formula; space group; case; method; ΔE for site exchange of a nearby atom pair [eV]
nickel cobalt oxide Ni₂Co₃O₈; I4/mmm; Co–Ni antisite pair, charge: 0; ML-r2SCAN meta-GGA; 0.2
Cs2SrCdSb2; Pmc21; Sb and Sr on each other's sites, charge: 0; ML-r2SCAN+rVV10; 3.3
Ti₂ON₂; Cmc2₁; N–O antisite pair, charge: 0; ML-r2SCAN meta-GGA; 0.1
Ca₂WTeO₆; P1̄; Te–W antisite pair, charge: 0; ML-r2SCAN+U; 1.8
intermetallic K₃PtIn; P6̄m2; K–Pt antisite pair, charge: 0; ML-r2SCAN meta-GGA; 1.6
K₃Cr(CN)₆; P2₁/c; C–Cr antisite pair, charge: 0; ML-r2SCAN meta-GGA; 4.6
V4As3; C2/m; As and V on each other's sites, charge: 0; ML-r2SCAN meta-GGA; 4.9
titanium rhodium silicide Ti₃RhSi₄; P2₁/m; Ti–Rh antisite pair, charge: 0; ML-r2SCAN meta-GGA; 0.9
LaFe₂Re₅AsC₂N₂; Pmm2; As–Fe antisite pair, charge: 0; ML-r2SCAN meta-GGA; 3.1
manganese tetraboride; P6₃/mmc; Mn–B antisite pair, charge: 0; ML-r2SCAN meta-GGA; 5.0
SnBi₃Sb₃AsRh₈; P2/c; Bi–Rh antisite pair, charge: 0; ML-r2SCAN meta-GGA; 3.0
CaCo2Si2; Cmcm; Co and Si on each other's sites, charge: 0; ML-r2SCAN meta-GGA; 2.5
strontium barium sulfide Sr₃Ba₅S₁₂; Ia3̄d; Ba–Sr antisite pair, charge: 0; ML-r2SCAN+rVV10; 0.2
Zr2P3; R-3; P and Zr on each other's sites, charge: 0; ML-r2SCAN+rVV10; 4.3
potassium lanthanum plutonium oxide K₄La₃PuO₈; R3̄m; K–Pu antisite pair, charge: 0; ML-r2SCAN meta-GGA; 1.3
yttrium tungsten oxide Y₆WO₁₂; R3̄; Y–W antisite pair, charge: 0; ML-r2SCAN meta-GGA; 1.7
Sc₂(TiN₂)₃; R3̄c; Ti–N antisite pair, charge: 0; ML-r2SCAN meta-GGA; 7.9
SnGe₇P₁₆; Pm; Sn–Ge antisite pair, charge: 0; ML-r2SCAN meta-GGA; 0.0
potassium tantalum niobium oxide K₄TaNb₃O₁₂; R3; Nb–Ta antisite pair, charge: 0; ML-r2SCAN meta-GGA; 0.0
Y10RhAl3; P63/mmc; Rh and Y on each other's sites, charge: 0; ML-r2SCAN meta-GGA; 2.5
CaPdIn; P-62m; Pd and Ca on each other's sites, charge: 0; ML-r2SCAN meta-GGA; 2.0
scandium selenide Sc₇Se; Cmcm; Sc–Se antisite pair, charge: 0; ML-r2SCAN meta-GGA; 2.1
molybdenum dioxide; P4₂/mnm; O–Mo antisite pair, charge: 0; ML-r2SCAN+U; 11.1
intermetallic Mg₅ZnSn; P4/mmm; Sn–Zn antisite pair, charge: 0; ML-r2SCAN meta-GGA; 0.5
Al2PoSe2; I41md; Al and Po on each other's sites, charge: 0; ML-r2SCAN+rVV10; 5.3
ZnAl2S4; Fd-3m; Al and Zn on each other's sites, charge: 0; ML-r2SCAN meta-GGA; 0.8
Th₂As₂S; P3̄m1; As–S antisite pair, charge: 0; ML-r2SCAN meta-GGA; 0.3
intermetallic LaMn₆Al₆; Imm2; Mn–Al antisite pair, charge: 0; ML-r2SCAN meta-GGA; 0.5
indium gallium telluride InGaTe₃; Cc; In–Te antisite pair, charge: 0; ML-r2SCAN meta-GGA; 2.5
Zr2ScTiZn2Cu2; I4/mmm; Cu and Ti on each other's sites, charge: 0; ML-r2SCAN meta-GGA; 0.7
intermetallic Ni₃La; Pm3̄m; La–Ni antisite pair, charge: 0; ML-r2SCAN meta-GGA; 2.8
chromium manganese germanide CrMnGe; P6̄2m; Mn–Cr antisite pair, charge: 0; ML-r2SCAN meta-GGA; 0.3